ML estimates (not calculations).

Crystal  Theory  Ec − EF at the interface [eV]
SiO2 (001) (α-cristobalite structure)–Re (0001) interface  ML-r²SCAN+rVV10 with HSE06 band edges  3.37
Hf-terminated SrHfO3 (010) (orthorhombic perovskite type)–Cu (111) interface  ML-r²SCAN+rVV10 with HSE06 band edges  2.58